According to ML-r²SCAN+rVV10, Cs2LiNdBr6 (space group Fm-3m) (remark: 4f levels left out) has a predicted slope of E_g versus the natural logarithm of volume of 0.51 eV.
According to ML-r²SCAN, YCu3S3 (space group R-3) has a predicted slope of E_g versus the natural logarithm of volume of 0.54 eV.
At the ML-r²SCAN+U level, SrP4O9 (space group P4/n) shows a predicted slope of E_g versus the natural logarithm of volume of -0.82 eV.
At the ML-r²SCAN+rVV10 level, Ni(OCN)2 (space group C2/m) shows a predicted slope of E_g versus the natural logarithm of volume of 0.28 eV.
At the ML-r²SCAN level, LiAlCr4O8 (space group F-43m) shows a predicted slope of E_g versus the natural logarithm of volume of -0.99 eV.
At the ML-r²SCAN level, Th2ZrZn3F18 (space group P-1) shows a predicted slope of E_g versus the natural logarithm of volume of 0.14 eV.
According to ML-r²SCAN+rVV10, lithium fluorosulfate (space group C2/m) has a predicted slope of E_g versus the natural logarithm of volume of -1.75 eV.
At the ML-r²SCAN level, C7H14Cl2N6OS2 (space group P-1) shows a predicted slope of E_g versus the natural logarithm of volume of 0.84 eV.
According to ML-r²SCAN, Sr3Ca6Sn2O11 (space group C2/c) has a predicted slope of E_g versus the natural logarithm of volume of 3.94 eV.
At the ML-r²SCAN+rVV10 level, ErO(NO3) (space group Aem2) (remark: 4f levels left out) shows a predicted slope of E_g versus the natural logarithm of volume of 3.22 eV.
According to ML-r²SCAN+rVV10, C20Rb10La2O18 (space group P-1) has a predicted slope of E_g versus the natural logarithm of volume of -0.23 eV.
At the ML-r²SCAN level, Al6Zn5Ga3P2N9 (space group C2/m) shows a predicted slope of E_g versus the natural logarithm of volume of -1.74 eV.
According to ML-r²SCAN, LiRaCuF6 (space group P312) has a predicted slope of E_g versus the natural logarithm of volume of -0.20 eV.
According to ML-r²SCAN+rVV10, Rb3Gd3Ge2S16 (space group Pca2_1) has a predicted slope of E_g versus the natural logarithm of volume of 0.50 eV.
At the ML-r²SCAN+rVV10 level, P2SeO6 (space group P2_12_12) shows a predicted slope of E_g versus the natural logarithm of volume of -0.40 eV.
According to ML-r²SCAN, CuScSe2 (space group P3m1) has a predicted slope of E_g versus the natural logarithm of volume of 1.73 eV.
At the ML-r²SCAN+rVV10 level, NiSeS4 (space group P-1) shows a predicted slope of E_g versus the natural logarithm of volume of 2.21 eV.
According to ML-r²SCAN+rVV10, BiAsF8 (space group P2_1/m) has a predicted slope of E_g versus the natural logarithm of volume of 0.71 eV.
According to ML-r²SCAN+rVV10, CdHBr (space group P4/nmm) has a predicted slope of E_g versus the natural logarithm of volume of 1.07 eV.
At the ML-r²SCAN+rVV10 level, barium monoselenide (space group Pmmn) shows a predicted slope of E_g versus the natural logarithm of volume of 1.97 eV.
According to ML-r²SCAN+rVV10, Cs2Na14SrZn7I32 (space group P-1) has a predicted slope of E_g versus the natural logarithm of volume of -0.10 eV.
According to ML-r²SCAN+rVV10, Sc6TlBiBr12 (space group P2_1/c) has a predicted slope of E_g versus the natural logarithm of volume of 0.65 eV.
At the ML-r²SCAN+rVV10 level, PdBi2S4 (space group P2_1/c) shows a predicted slope of E_g versus the natural logarithm of volume of 2.99 eV.
According to ML-r²SCAN, SrGa2O6 (space group P-31m) has a predicted slope of E_g versus the natural logarithm of volume of -1.71 eV.
At the ML-r²SCAN level, Mg3WO6 (space group R-3) shows a predicted slope of E_g versus the natural logarithm of volume of -1.62 eV.
At the ML-r²SCAN level, Ca2PtRuO6 (space group C2/m) shows a predicted slope of E_g versus the natural logarithm of volume of -0.01 eV.
According to ML-r²SCAN+U, Ba5TiNbBi3S6O9 (space group Fm-3m) has a predicted slope of E_g versus the natural logarithm of volume of 0.69 eV.
At the ML-r²SCAN+U level, Hf2NbO6 (space group P-31m) shows a predicted slope of E_g versus the natural logarithm of volume of 1.13 eV.
According to ML-r²SCAN+rVV10, Ba3V2Se3S4 (space group P6_3) has a predicted slope of E_g versus the natural logarithm of volume of 0.82 eV.
At the ML-r²SCAN+U level, Rb3MnPd2F9 (space group I-4) shows a predicted slope of E_g versus the natural logarithm of volume of 1.05 eV.
At the ML-r²SCAN level, Al7Zn18Ag7Sb2O37 (space group P21/m) shows a predicted slope of E_g versus the natural logarithm of volume of -1.18 eV.
At the ML-r²SCAN level, ScInO2S (space group P3m1) shows a predicted slope of E_g versus the natural logarithm of volume of -5.14 eV.